A fitted model's guesses for materials that may not exist

Formula & Symmetry & System & Functional & Median phonon scattering time for heat-carrying modes [ps] \\
\hline
PdTeO$_3$ & C2/m & at 300 K & ML-r²SCAN+rVV10 & 11.1 \\
Na$_3$SnGe$_3$O$_9$F & C2/m & at 300 K & ML-r2SCAN & 6.2 \\
NaBiPdO3 & C2/m & at 300 K & ML-r2SCAN & 14.8 \\
N$_2$H$_6$MnO$_6$P$_2$ & P$\bar{1}$ & at 300 K & ML-r²SCAN+rVV10 & 4.4 \\
Ba5Hf5Si3Ge2O25 & Cc & at 300 K & ML-r2SCAN & 10.6 \\
CaLa2O4 & Pnma & at 300 K & ML-r2SCAN & 2.54 \\
Bi4MgO8 & P1 & at 300 K & ML-r2SCAN & 8.2 \\
Ca$_2$Sn$_2$S$_5$ & Cmc2$_1$ & at 300 K & ML-r²SCAN+rVV10 & 5.5 \\
RhEuTe$_2$ & I$\bar{4}$2d & at 300 K & ML-r²SCAN+rVV10 & 7.0 \\
KAl$_2$InGa$_2$PdO$_9$ & P$\bar{1}$ & at 300 K & ML-r2SCAN & 7.8 \\
SrYbBr$_2$Cl$_2$ & Pbca & at 300 K & ML-r2SCAN & 6.4 \\
Al$_8$As$_7$P & F$\bar{4}$3m & at 300 K & ML-r2SCAN & 143 \\